Machine-learning estimates, not calculations

Formula; System; Theory; Migration barrier [eV]
tetragonal ZrO2; Al hopping between interstitial positions, +3 charge state; estimated HSE06 hybrid DFT; 2.11
orthorhombic YF3; Ca hopping between interstitial positions, +2 charge state; ML-predicted r2SCAN meta-GGA; 1.58